At the ML-HSE level, Rb2GeOBr5 in Pnnm shows an estimated VBM–CBM gap of 2.67 eV.

According to ML-HSE06 with spin-orbit coupling where it matters, averaged at 300 K, over all directions, ZnInAl4P5S in P1 (carriers: holes) has an avg. m_h* at the HSE06 level of 0.70 m0.

According to ML-DD-RSH-CAM, a substitutional Ni impurity at the In site in InSbO4 in P2_1/c (remark: further charges may be stable) has a transition level ε(0/−) measured from the VBM of 1.70 eV.

According to ML-r²SCAN, Zn3Fe2Ni2Pd4Au in I4mm has a modulus of elasticity in shear of 52 GPa.

At the ML-r2SCAN+rVV10 level, AlB2As3 in Cc shows an E_f of -0.17 eV atom⁻¹.

At the ML-r2SCAN+rVV10 level, a neutral Cd vacancy in Cd3BeS4 in P-43m (Cd-rich regime) shows a ΔE_f of 4.14 eV.

At the ML-HSE level, a-Mg0.63Si0.29Y0.08O1.33 (remark: a learned potential made the glass) shows an estimated E_g including tail states of 5.14 eV.

At the ML-r2SCAN with hybrid band edges level, the GaN/amorphous Sc0.8Ho0.2O1.09N0.27 interface (remark: a learned potential made the glass; this method failed a lab check; 4f levels left out) shows a CBO (Sc0.8Ho0.2O1.09N0.27 minus GaN) of 1.26 eV.

According to ML-r2SCAN+rVV10, a-N48Pt52 (2.895 g/cm3) (remark: a learned potential made the glass) has a Young's modulus of 218 GPa.

At the ML-r²SCAN level, a-Si0.71Sc0.29O1.855 (remark: a learned potential made the glass) shows an ε_s of 6.55.

At the ML-r2SCAN+U+rVV10 level, Cr2(PO4)3 in R-3c shows an E_f of -2.16 eV atom⁻¹.

At the ML-HSE level, NiCuBi in F-43m shows an estimated VBM–CBM gap of 0.00 eV.

According to ML-HSE, the (03-32) surface of GaZrNbO6 in P321 (from the bulk band edges) has a VBM depth below vacuum of 8.64 eV.

According to ML-r²SCAN, Y2Pt4ZnAl3 in P-4m2 has a modulus of elasticity in shear of 26.4 GPa.

According to ML-HSE, Cs4Rb2LiPa3Tl2F24 in I-4m2 has an estimated VBM–CBM gap of 5.37 eV.

At the ML-r2SCAN with HSE06 band edges level, a substitutional S impurity at the O site in Y2O2Te in I4/mmm (remark: further charges may be stable) shows a transition level ε(+/0) measured from the VBM of 0.01 eV.

At the ML-r²SCAN level, Y2Mg3Sc8Ru51 in R3m shows an E_f of -0.14 eV atom⁻¹.

According to ML-r²SCAN, BaBi2SnS6 in C2/c has a m_e* of 0.55 m0.

At the ML-r²SCAN level, Sr3Ac2H7Cl5 in P2_1 shows a m_e* of 1.28 m0.

At the ML-r2SCAN+rVV10 level, amorphous Ge52Sn21Si5S22 (remark: a learned potential made the glass) shows a Young's modulus of 58 GPa.

According to ML-r2SCAN with HSE06 band edges, interstitial H in YVO4 in Cmcm (in the growth that favours it most) (remark: further charges may be stable) has a defect formation energy with E_F halfway between the VBM and CBM of -0.02 eV.

At the ML-r²SCAN level, Nb3Ir3Pt2 in P42/n shows a bulk modulus B of 288 GPa.

According to ML-r2SCAN+rVV10, bilayer ZnBi2Te4 (group 186) (remark: this method failed a lab check) has a work of adhesion (W_ad) of 0.301 J/m2.

According to ML-r²SCAN, the WSi2P2(10-11) surface in P6_3/mmc has a work function of 4.89 eV.

According to ML-HSE06 with spin–orbit coupling, Al0.3125Ga0.6875P0.6875Sb0.3125/In0.875Al0.125As0.5625P0.4375 on GaAs0.6875Sb0.3125(110) (remark: this method failed a lab check) has a valence band offset (Al0.3125Ga0.6875P0.6875Sb0.3125 relative to In0.875Al0.125As0.5625P0.4375) of 0.16 eV.

According to ML-r2SCAN+D3, a-As24Se26Te50 (remark: a learned potential made the glass) has an energy of formation (E_form) of 0.08 eV atom⁻¹.

At the ML-r2SCAN+U level, the Ti2V4Ni2O15(100) surface in P-42_1m (from the bulk band edges) shows a VBM depth below vacuum of 6.52 eV.

According to ML-r²SCAN, Sc4Hf3O12 in P-1 has an isotropic average of the lattice thermal conductivity tensor at 300 K without isotopic disorder (phonon Boltzmann equation, r2SCAN meta-GGA) of 3.22 W/(m·K).

At the ML-r2SCAN+rVV10 with HSE06 band edges level, Ag(111) bonded to fluorite-structured PbF2(110) shows an electron barrier height of 2.47 eV.

According to ML-r2SCAN+rVV10, Al3AsS3 in Cm (remark: without LO-TO splitting) has a top zone-centre optical mode of 509 cm^-1.

At the ML-r²SCAN level, Ti2Nb in I4/mmm shows a plasma frequency of 4.80 eV.

According to ML-r2SCAN+rVV10 with HSE06 band edges, a substitutional Nb impurity at the W site in WS2 in R3m (growth conditions giving the lowest defect formation energy) (remark: further charges may be stable) has a defect formation energy with E_F halfway between the VBM and CBM of -0.64 eV.